{"formula": "tetragonal AgBe2ScSe4", "sg": "I-42m", "xc": "ML-DFT-r2SCAN", "r2SCAN-calculated ε_inf": 6.37}
{"formula": "triclinic LiSrH3", "sg": "P-1", "xc": "ML-DFT-HSE06", "ion-clamped dielectric constant": 3.67}
{"formula": "KHIBr", "sg": "P-1", "xc": "ML-r²SCANh", "ion-clamped dielectric constant": 2.69}
{"formula": "monoclinic SrSn2F6", "sg": "C2/c", "xc": "ML-DFT-r2SCAN", "ion-clamped dielectric constant": 2.91}
{"formula": "triclinic CaCr2(NbBr4)2", "sg": "P-1", "xc": "ML-r²SCAN+U and HSE06", "ion-clamped dielectric constant": 4.44}
{"formula": "Ba2ScPaO6", "sg": "C2/m", "xc": "ML-HSE06, on the structure from r²SCAN+U", "ion-clamped dielectric constant": 4.02}
{"formula": "trigonal YGaTeO6", "sg": "P-31c", "xc": "ML-DFT-HSE06", "ion-clamped dielectric constant": 3.50}
{"formula": "monoclinic AgSnO(VO4)", "sg": "C2/c", "xc": "ML-DFT-HSE06", "ion-clamped dielectric constant": 4.09}
{"formula": "orthorhombic GaBO3", "sg": "Pnma", "xc": "ML-DFT-r2SCAN", "r2SCAN-calculated ε_inf": 3.43}
{"formula": "tetragonal Sb3O3F10", "sg": "I4_1", "xc": "ML-DFT-HSE06", "ion-clamped dielectric constant": 2.35}
{"formula": "orthorhombic C4H8I3MnP", "sg": "Cmc2_1", "xc": "ML-DFT-HSE06", "ion-clamped dielectric constant": 3.38}
{"formula": "tetragonal La6Ti2O5S8", "sg": "I4/m", "xc": "ML-r²SCAN and HSE06", "ion-clamped dielectric constant": 6.37}
{"formula": "AgRhF5·H2O", "sg": "Pc", "xc": "ML-DFT-r2SCAN", "r2SCAN-calculated ε_inf": 4.56}
{"formula": "Ca8Ti15GeO40", "sg": "Cm", "xc": "ML-DFT-r2SCAN", "r2SCAN-calculated ε_inf": 4.42}
{"formula": "rhombohedral MgHgS2", "sg": "R3m", "xc": "ML-DFT-r2SCAN", "ion-clamped dielectric constant": 5.90}
{"formula": "C14H16", "sg": "P21/m", "xc": "ML-DFT-r2SCAN", "r2SCAN-calculated ε_inf": 2.77}
{"formula": "trigonal SrMgVF6", "sg": "P-31c", "xc": "ML-r²SCAN+U and HSE06", "ion-clamped dielectric constant": 2.02}
{"formula": "triclinic Sr9Sn3Te2Se10", "sg": "P-1", "xc": "ML-r²SCAN and r²SCAN+rVV10", "ion-clamped dielectric constant": 6.93}
{"formula": "LiCuGaF6", "sg": "P-31c", "xc": "ML-r²SCAN and HSE06", "ion-clamped dielectric constant": 2.21}
{"formula": "Y6Tm2Sc6TiO24", "sg": "I4/mmm", "xc": "ML-r²SCAN and PBEsol", "ion-clamped dielectric constant": 5.36}
{"formula": "tetragonal BiVO4", "sg": "I4_1/a", "xc": "ML-DFT-HSE06", "ion-clamped dielectric constant": 5.93}
{"formula": "orthorhombic Ca3Mn8SnO12", "sg": "Pmmn", "xc": "ML-HSE06, on the structure from r²SCAN+U+rVV10", "ion-clamped dielectric constant": 4.59}
{"formula": "LiAs5", "sg": "Pna21", "xc": "ML-DFT-r2SCAN", "ion-clamped dielectric constant": 11.0}
{"formula": "rhombohedral Zn2P2Se6", "sg": "R-3", "xc": "ML-r²SCAN and r²SCAN+rVV10", "ion-clamped dielectric constant": 7.78}
{"formula": "monoclinic Bi2NiO4", "sg": "C2/m", "xc": "ML-DFT-r2SCAN", "r2SCAN-calculated ε_inf": 6.18}
{"formula": "C2H14F2Mo2Zr2O10Se2", "sg": "P-1", "xc": "ML-r²SCAN+U+rVV10 and HSE06", "ion-clamped dielectric constant": 3.28}
{"formula": "orthorhombic AcSiI5", "sg": "Pnnm", "xc": "ML-DFT-r2SCAN", "ion-clamped dielectric constant": 4.56}
{"formula": "monoclinic Y2Se2S", "sg": "C2/m", "xc": "ML-DFT-HSE06", "ion-clamped dielectric constant": 5.92}
{"formula": "rhombohedral MgSb2S4", "sg": "R-3m", "xc": "ML-r²SCAN and r²SCAN+rVV10", "ion-clamped dielectric constant": 10.2}
{"formula": "monoclinic CdZnSb2", "sg": "P2_1/c", "xc": "ML-r²SCAN and r²SCAN+rVV10", "ion-clamped dielectric constant": 21.7}
{"formula": "monoclinic NaLi2BP2O8", "sg": "P2_1", "xc": "ML-DFT-HSE06", "ion-clamped dielectric constant": 2.34}
{"formula": "rhombohedral Rb2K2HgSb2", "sg": "R-3m", "xc": "ML-DFT-r2SCAN", "r2SCAN-calculated ε_inf": 4.92}